# Neural-network predictions for materials that may not exist (not calculations)

ML-HSE gives ZnCoB4O8 [P-1] an electronic permittivity of 3.16.